Learned estimates of DFT results for real and hypothetical materials (not first-principles results):

Task: estimate the ML-r²SCAN result for ordered K1.5Na0.5ZrNiF8 in P3m1, No. 156.
Answer: predicted band gap 3.8 eV

Task: estimate the ML-HSE06 result for Mg on Ga's site in La3ZnGaS7 in P63 (remark: further charges may be stable).
Answer: transition level above valence band (0/-1) 0.3 eV